Surrogate-model predictions

Formula & Functional & Work of separation [J/m2] \\
\hline
Ni$_3$Sn$_4$(100)/Ta$_2$AlC(0001) & ML-estimated r²SCAN+rVV10 & 3.91 \\
ZnV$_2$O$_6$(201)/RbNdO$_2$(0001) & ML-estimated r²SCAN+rVV10 & 0.77 \\